# Predictions of a model fitted to DFT for real and hypothetical materials (not calculations)

With ML-r²SCAN shifted to the HSE06 gap, we obtain for monoclinic Tl<sub>3</sub>GeBr<sub>7</sub> (space group Cm, #8) an absorption coefficient at 589 nm from direct transitions of 1.1 per μm.
Calculations on KBe4In3Ga3As9 (space group Pm) with ML-r²SCAN shifted to the HSE06 gap yield an absorption coefficient at 589 nm from direct transitions of 4.6 per μm.
With ML-r²SCAN+rVV10 shifted to the HSE06 gap, we obtain for monoclinic C<sub>14</sub>H<sub>14</sub>Cu<sub>2</sub>I<sub>2</sub>N<sub>4</sub> (space group C2/c, #15) an absorption coefficient at 589 nm from direct transitions of 1.1 per μm.
With ML-r²SCAN+U+rVV10 shifted to the HSE06 gap, we obtain for monoclinic RbTlIn<sub>2</sub>F<sub>8</sub> (space group C2/m, #12) an absorption coefficient at 589 nm from direct transitions of 0.0 per μm.
With ML-r²SCAN shifted to the HSE06 gap, we obtain for K2Mg3Cl8 (space group R-3m) an absorption coefficient at 589 nm from direct transitions of 0.0 per μm.
Calculations on orthorhombic TmCO<sub>3</sub> (space group Pnma, #62) with ML-r²SCAN shifted to the HSE06 gap yield an absorption coefficient at 589 nm from direct transitions of 0.0 per μm.
Calculations on rhombohedral Fr<sub>3</sub>YbF<sub>6</sub> (space group R-3m, #166) with ML-r²SCAN shifted to the HSE06 gap yield an absorption coefficient at 589 nm from direct transitions of 0.0 per μm.
With ML-r²SCAN+rVV10 shifted to the HSE06 gap, we obtain for CsSiAs (space group C2/m) an absorption coefficient at 589 nm from direct transitions of 5.3 per μm.
Calculations on monoclinic Cs<sub>2</sub>KInRhF<sub>12</sub> (space group Cm, #8) with ML-r²SCAN shifted to the HSE06 gap yield an absorption coefficient at 589 nm from direct transitions of 0.1 per μm.
Calculations on triclinic P<sub>24</sub>H<sub>16</sub>Cu<sub>4</sub>N<sub>30</sub> (space group P-1, #2) with ML-r²SCAN+rVV10 shifted to the HSE06 gap yield an absorption coefficient at 589 nm from direct transitions of 0.0 per μm.
With ML-r²SCAN shifted to the HSE06 gap, we obtain for monoclinic FrIrF<sub>6</sub> (space group C2/m, #12) an absorption coefficient at 589 nm from direct transitions of 0.0 per μm.
Calculations on monoclinic Sr<sub>2</sub>Ga<sub>2</sub>SiO<sub>7</sub> (space group P2<sub>1</sub>, #4) with ML-r²SCAN shifted to the HSE06 gap yield an absorption coefficient at 589 nm from direct transitions of 0.0 per μm.
Calculations on orthorhombic ordered Hg<sub>0.5</sub>Cd<sub>0.5</sub>Se (space group Pmn2<sub>1</sub>, #31) with ML-r²SCAN+rVV10 shifted to the HSE06 gap yield an absorption coefficient at 589 nm from direct transitions of 10.2 per μm.
Calculations on rhombohedral LaCd<sub>8</sub>Bi<sub>3</sub>Se<sub>2</sub>S<sub>12</sub> (space group R3m, #160) with ML-r²SCAN+rVV10 shifted to the HSE06 gap yield an absorption coefficient at 589 nm from direct transitions of 0.5 per μm.
Calculations on Mg9Zn3Sb8As16 (space group P1) with ML-r²SCAN+rVV10 shifted to the HSE06 gap yield an absorption coefficient at 589 nm from direct transitions of 14.4 per μm.
With ML-r²SCAN shifted to the HSE06 gap, we obtain for monoclinic Cs<sub>3</sub>InF<sub>7</sub> (space group Cm, #8) an absorption coefficient at 589 nm from direct transitions of 0.0 per μm.